Estimates, from a fitted model

Columns: ML-estimated band gap [electronvolts]; ML-estimated volume per atom V₀ [Å³]
Mo0.9W0.1S0.62Se1.38: 1.67, 19.36
OsAs0.97Pb0.03S: 1.25, 16.25
FeKTe2: 0.53, 32.3
TlFe6SbO11: 1.83, 12.01
Ga0.8Rh0.2N: 2.27, 11.32
In3AlBaO7: 3.17, 13.58
Zn2RbTe3BI2: 2.92, 34.4
Eu2H3I0.85Br0.15: 2.04, 19.28